Machine-learning estimates, not calculations

Compound, Method, Work of separation (WoS) [J/m2]
W(110) (Im-3m)/AuSn(0001) (P63/mmc), ML-r2SCAN+rVV10, 3.36
F-43m NiMnSb(100) on P63/mmc Ti3SiC2(0001), ML-r2SCAN+rVV10, 3.76
SrTiO3(100) (Pm-3m)/BeTe(110) (F-43m), ML-r2SCAN+rVV10, 0.49
Ta3Al2C(100) (P4132)/TaP(001) (I41md), ML-r2SCAN+rVV10, 4.63